Estimates from a network trained on simulations for possibly hypothetical materials (not calculations):

ML-r2SCAN, quasi-harmonic to first order predicts that C9H14Cl2OTi (space group #4) has an average linear CTE at 300 K (r2SCAN) of 27.0 ppm/°C.
ML-r2SCAN+rVV10 gives the (110) facet of SrNiC (space group #129) a workfunction of 2.82 eV.
ML-DFT-HSE06 gives N on O's site in Bi6ZnO7(PO4)2 (space group C2) (remark: further charges may be stable) an E(-1/0) - E_VBM of 1.34 eV.
ML-r2SCAN with HSE06 band edges predicts that substitutional promethium on the copper site in CuGaTeS (space group #9) (optimal growth conditions for forming the defect) (remark: further charges may be stable) has a formation energy with the Fermi level at midgap of 3.20 eV.
ML-r2SCAN+U predicts that GdVO3 (space group #62) has a modulus of rigidity (G) of 87 GPa.
ML-DFT-r2SCAN gives Ru3Al on amorphous ZrO2 (remark: a learned potential made the glass) a work of adhesion Wad for rigid separation of 2.34 J m-2.
ML-DFT-r2SCAN predicts that the (001) facet of Y3Pt3Ga8 (space group #71) has a surface energy γ of 1.28 J m-2.
ML-DFT-r2SCAN predicts that Cs2NaBi (space group #194) has a κL (avg., isotopically pure, 300 K, r2SCAN-BTE) of 0.58 W m⁻¹ K⁻¹.
ML-DFT-HSE06 predicts that CuGePSe (space group #160) has an estimated band gap Eg of 0.00 eV.
ML-r2SCAN+rVV10 predicts that the (10-10) facet of Ti2Te3 (space group #148) has a workfunction of 4.72 eV.
an ML model of the study of a defect (r2SCAN, against HSE06's band edges) predicts that a chlorine interstitial in LaHfTaO6 (space group #149) (remark: further charges may be stable) has a defect formation energy E_f (EF at midgap, most favorable chemical potentials) of 2.54 eV.
ML-r2SCAN+U and HSE06 predicts that Co8(PO4)4BrF3 (space group #2) has an εs of 7.7.
ML-r2SCAN+rVV10 with HSE06 band edges predicts that I41/amd YSi2(001) on F-43m InP(110) (remark: this method failed a lab check) has a Schottky barrier to the conduction band of 0.32 eV.
ML-DFT-PBEsol gives As4N (space group Iba2) a modulus of rigidity (G) of 12.8 GPa.
ML-r2SCAN and HSE06 gives LaNdGe2O7 (space group #2) an optical permittivity ε_opt of 3.49.
ML-DFT-r2SCAN gives the (210) facet of CuNb4S8 (space group #216) a workfunction of 5.17 eV.